rhombohedral ZnPtF6 (12-32) with a cubic ScPt3 (111) overlayer / ML-r2SCAN+rVV10 with HSE06 band edges (remark: this method failed a lab check) / Ec − EF at the interface 0.98 eV
F-43m ZnS(110) on Fm-3m SrF2(111) / ML-r2SCAN+rVV10 with HSE06 band edges / valence band step from the substrate to the film 4.06 eV
AsClO4Pb [C2/m, monoclinic] / ML-r2SCAN / hole effective mass 2.30 m_e
Cu2MgSiTe2S2 [C2] / ML-HSE06 / optical dielectric constant 6.84
Ba2MoO5 [P21/c, monoclinic] / ML-r2SCAN / conduction-band effective mass 5.1 m_e
HfSn contact on diamond (111) / ML-r2SCAN / energy per unit interface area 2.69 J/m²
BaCaGaMg [F-43m, cubic], Ba vacancy hopping, path: the easiest / ML-r2SCAN on a learned potential's paths / migration energy 0.50 eV
InGa2P3 [Cc], P on In's site / ML-HSE06 (remark: further charges may be stable) / transition level ε(+/0) measured from the VBM 1.18 eV
Ba3C8O16Sr [P1, triclinic] / ML-HSE06 / estimated band-gap energy 4.94 eV
La7Se10 [Pmmn, orthorhombic] / ML-r2SCAN / room-temperature resistivity 156 uOhm cm
AlN [P63mc, hexagonal], Zr_Al / ML-PBE0 (remark: further charges may be stable) / transition level ε(+/0) measured from the VBM 4.89 eV
interface between Li (110) and Al2O3 (11−20) (corundum type) / ML-r2SCAN+rVV10 (remark: this method failed a lab check) / work of separation W_sep 1.49 J/m²
CsHgPbF6 [Imma] / ML-r2SCAN / ΔEf -2.21 eV per atom
amorphous Se-As (15 at.% As, balance Se) / an ML model of a learned potential / density 4.13 g/cm³
rhombohedral La4Ti3O12 (10-14) on a hexagonal InGaO3 (10-12) substrate / ML-r2SCAN+rVV10 (remark: this method failed a lab check) / work of separation W_sep 1.86 J/m²
Ba9Cr2NaO32Sc [P1, triclinic] / ML-r2SCAN / hole effective mass 10.5 m_e
amorphous Ge-Mn (41 at.% Mn, balance Ge) / ML-r2SCAN+rVV10 (remark: a learned potential made the glass) / density 6.44 g/cm³
ScAl3 on AlGaAs2(110) / ML-r2SCAN / energy per unit interface area 0.69 J/m²
Mn2Rh4SnTa3V2 [C2/m, monoclinic] / ML-r2SCAN / compression modulus 198 GPa
amorphous AlSiON (29.5 at.% Al, 13.2 at.% Si, 30.4 at.% O and 26.9 at.% N) / ML-r2SCAN (remark: a learned potential made the glass) / static dielectric constant 8.9
Ba2KO6Sb [I4/m, tetragonal] / ML-r2SCAN / static relative permittivity 17.4
cubic YIr2 (111) on a ζ-Fe2N-type W2C (010) substrate / ML-r2SCAN+rVV10 (remark: this method failed a lab check) / work of separation W_sep 4.57 J/m²
P4Se3Si2 [C2/c, monoclinic] / ML-r2SCAN+rVV10 / conduction-band effective mass 0.59 m_e
Cr3F2O6Os [P21212, orthorhombic] / ML-r2SCAN+rVV10 / ΔEf -2.23 eV per atom